According to ML-r²SCAN+rVV10 with HSE06 band edges, F-43m GaSb(110) on P-6c2 BaTiSi3O9(0001), fit 2 has a valence band lineup (GaSb measured from BaTiSi3O9) of 3.24 eV.

According to ML-GGA-PBEsol, VWPt2 in Pm, #6 has a formation energy per atom of -0.38 eV per atom.

According to ML-r²SCAN, amorphous Zr71Cu29 (remark: a learned potential made the glass) has a density of 6.96 g/cm3.

At the ML-r²SCAN+rVV10 level, NaAgSb2 in P2_1/m, #11 shows a B0 of 37.9 GPa.

At the ML-r²SCAN level, PdSnC in P1 shows a predicted electronic band gap of 0.00 eV.

At the ML-HSE06 with spin–orbit coupling level, the Si/SiGe (25% Ge) heterojunction, coherently strained to (001)-oriented Si0.5Ge0.5 (remark: this method failed a lab check) shows a conduction band lineup (Si0.75Ge0.25 measured from Si) of 0.21 eV.

At the ML-r²SCAN+rVV10 level, C4Cl8F4MoTe2O4Zn in P3121 shows an effective mass of holes of 7.8 mₑ.

According to ML-r²SCAN with hybrid band edges, a film of Ta0.8Hf0.2O2.4 on InP (remark: a learned potential made the glass; this method failed a lab check) has a conduction-band offset ΔEc (Ta0.8Hf0.2O2.4 relative to InP) of 1.97 eV.

According to ML-r²SCAN, La2CoIr2 in Immm has a plasma frequency ωp of 2.92 eV.

According to ML-r²SCAN, HoZr10Cd8Cu2 in Im-3m, #229 has a G-modulus of 35.2 GPa.

At the ML-r²SCAN+U level, Li2MgAgGa4 in Fmmm, #69 shows a G-modulus of 28.2 GPa.

According to ML-r²SCAN, K6Mn2ON2S in R3m, #160 has a B0 of 27.2 GPa.